Estimates, from a fitted model

Columns: ML-estimated band gap [electron volts]; ML-estimated thermal conductivity [W/(cm K)]
SrLaAgTe3 is 1.6 0.0092
Te0.86S0.14 is 0.61 0.0127
Na3Nb2Se11As is 1.5 0.0084
B1.7Al0.3O3 is 7.2 0.070
Nb2PdSe2O4 is 0.76 0.0425
Li1.71Ag0.09S is 3.5 0.0329
Y6MnNb3AlO20 is 2.6 0.0180
Eu2Ni2C7S2O10 is 2.6 0.0279
Ga0.2HgIn1.8S4 is 1.9 0.0145
SiS0.2O1.8 (Cm) is 6.9 0.051
Na2Ga2SiS6 is 3.6 0.0143
K2CdSiTe4 is 1.9 0.0068
Sr3Tm6Lu3TaO19 is 5.0 0.0166
Bi2Cd3Si3O12 (Ia-3d) is 3.5 0.0166
CsPbBr2.62Cl0.38 is 2.4 0.00267
K2Se5SiSr is 2.7 0.0063